## CaSi₂O₅ (C2/c, no. 15), missing silicon atom (VSi)
ML-hybrid DFT (HSE06) results
remark: further charges may be stable
trap level E_t − E_v (0/1-): 2.0 eV

## BiCuW₂O₈ (P1̄, no. 2), nitrogen incorporated on the oxygen sublattice (NO)
ML-r2SCAN with HSE06 band edges results
remark: further charges may be stable
trap level E_t − E_v (0/1-): 0.6 eV